Estimates from a network trained on simulations for real and hypothetical materials (not simulated directly):

Q: What does ML-DFT-r2SCAN give for the Zn_Sn–Sn_Zn double antisite in Sn2Zn3 (No. 164) (charge: 0)?
A: The formation energy of a close antisite pair is 0.4 eV.

Task: estimate the ML-DFT-r2SCAN result for the Pd_Ba–Ba_Pd double antisite in BaGePd2 (No. 166) (charge: 0).
Answer: formation energy of a close antisite pair 4.0 eV

Q: What does ML-r2SCAN+rVV10 give for the Ag_Ga–Ga_Ag double antisite in AgGa3P2Se2 (No. 115) (charge: 0)?
A: The formation energy of a close antisite pair is 1.1 eV.

Task: estimate the ML-DFT-r2SCAN result for the Hf_Bi–Bi_Hf double antisite in B4BiHf2O12Tl (No. 148) (charge: 0).
Answer: formation energy of a close antisite pair 1.4 eV

Task: estimate the ML-DFT-r2SCAN result for the Tl_Te–Te_Tl double antisite in Sm3Te22Tl28Y (No. 87) (charge: 0).
Answer: formation energy of a close antisite pair 1.8 eV

Q: What does ML-DFT-r2SCAN give for Ba and Cu on each other's sites in Ba2Cu5F14 (C2/c) (charge: 0)?
A: The formation energy of a close antisite pair is 2.4 eV.

Q: What does ML-DFT-r2SCAN give for the Cu_Cr–Cr_Cu double antisite in CrCuO4 (No. 14) (charge: 0)?
A: The formation energy of a close antisite pair is 3.1 eV.

Task: estimate the ML-DFT-r2SCAN result for the Pt_Te–Te_Pt double antisite in PtSnTe4 (No. 10) (charge: 0).
Answer: formation energy of a close antisite pair 1.7 eV

Task: estimate the ML-DFT-r2SCAN result for the Ge_Si–Si_Ge double antisite in ordered HfGe0.5Si0.5 (No. 11) (charge: 0).
Answer: formation energy of a close antisite pair 0.1 eV

Task: estimate the ML-DFT-r2SCAN result for Pd and P on each other's sites in La4TlAgP10Pd7 (Amm2) (charge: 0).
Answer: formation energy of a close antisite pair 1.3 eV

Task: estimate the ML-r2SCAN+rVV10 result for the P_Mn–Mn_P double antisite in MnPTa (No. 62) (charge: 0).
Answer: formation energy of a close antisite pair 3.1 eV

Q: What does ML-DFT-r2SCAN give for the Al_Ga–Ga_Al double antisite in ordered Ga0.5Al0.5N (No. 26) (charge: 0)?
A: The formation energy of a close antisite pair is 0.0 eV.

Q: What does ML-r2SCAN+rVV10 give for Ge and Cr on each other's sites in Cr2GeS (I-42d) (charge: 0)?
A: The formation energy of a close antisite pair is 1.9 eV.

Task: estimate the ML-DFT-r2SCAN result for the Sb_As–As_Sb double antisite in AsBeSb (No. 92) (charge: 0).
Answer: formation energy of a close antisite pair 0.1 eV

Task: estimate the ML-r2SCAN+rVV10 result for N and S on each other's sites in P4H4S2N2 (P-1) (charge: 0).
Answer: formation energy of a close antisite pair 1.7 eV

Q: What does ML-DFT-r2SCAN give for the Ca_Al–Al_Ca double antisite in AlCa6O8 (No. 225) (charge: 0)?
A: The formation energy of a close antisite pair is 1.4 eV.

Task: estimate the ML-DFT-r2SCAN result for the Ca_Y–Y_Ca double antisite in Al2CaPd4Y (No. 187) (charge: 0).
Answer: formation energy of a close antisite pair 0.1 eV

Task: estimate the ML-DFT-r2SCAN result for the Al_Cr–Cr_Al double antisite in Al3B6Cr20 (No. 225) (charge: 0).
Answer: formation energy of a close antisite pair 0.4 eV

Q: What does ML-DFT-r2SCAN give for H and Li on each other's sites in LiMgIrH6 (F-43m) (charge: 0)?
A: The formation energy of a close antisite pair is 3.0 eV.

Task: estimate the ML-DFT-r2SCAN result for Ga and Pd on each other's sites in Mn2GaCo2Pd3 (Amm2) (charge: 0).
Answer: formation energy of a close antisite pair 0.4 eV

Q: What does ML-DFT-r2SCAN give for the C_Ge–Ge_C double antisite in C2GeZr3 (No. 194) (charge: 0)?
A: The formation energy of a close antisite pair is 3.8 eV.

Q: What does ML-r2SCAN+U give for Bi and Sr on each other's sites in BiSrVO5 (P-1) (charge: 0)?
A: The formation energy of a close antisite pair is 1.1 eV.

Task: estimate the ML-r2SCAN+rVV10 result for the Mg_In–In_Mg double antisite in As4In2Mg3 (No. 58) (charge: 0).
Answer: formation energy of a close antisite pair 0.6 eV

Q: What does ML-DFT-r2SCAN give for Rh and Nb on each other's sites in Nb9Sn2Po2Rh3 (Pm-3n) (charge: 0)?
A: The formation energy of a close antisite pair is 0.8 eV.